Estimates for ideal, clean interfaces

| compound | theory | remark | work of separation [J/m^2] |
|---|---|---|---|
| antifluorite Rh2P (100)/hexagonal Ru (0001) | ML-estimated r2SCAN+rVV10 | - | 4.92 |
| tetragonal BaZrN2 (001)/rhombohedral GeTe (11-20) | ML-estimated r2SCAN+rVV10 | - | 0.59 |
| cubic ZrO2 (111)/hexagonal K3Bi (0001) | ML-estimated r2SCAN+rVV10 | - | 0.52 |
| cubic ThN (100)/hexagonal YCu5 (0001) | ML-estimated r2SCAN+rVV10 | - | 2.26 |
| orthorhombic Gd3NbO7 (111)/orthorhombic CsS (011) | ML-estimated r2SCAN+rVV10 | - | 0.97 |
| Ti (0001)/TiSi-terminated Ti5Si3 (0001) interface | ML-estimated r2SCAN+rVV10 | this method has passed no lab check, and failed one on pairs that react | 4.3 |
| tetragonal PdHg (101)/rhombohedral KErTe2 (10-14) | ML-estimated r2SCAN+rVV10 | this method failed a lab check: work of separation | 0.91 |
| Pnma HfSi(110) on P63/mmc Er(0001) | ML-estimated r2SCAN+rVV10 | - | 2.83 |
| hexagonal MoP (10-10)/orthorhombic LiC (011) | ML-estimated r2SCAN+rVV10 | this method failed a lab check: work of separation | 0.78 |
| rhombohedral perovskite LaCuO3 (11-20)/face-centered cubic Rh (110) | ML-estimated r2SCAN+rVV10 | - | 2.97 |
| CrSi2-type TaGe2 (10-11)/tetragonal Ir3Si (110) | ML-estimated r2SCAN+rVV10 | - | 4.54 |
| face-centered cubic Pd (110)/cubic Pd3Sn (110) | ML-estimated r2SCAN+rVV10 | - | 4.08 |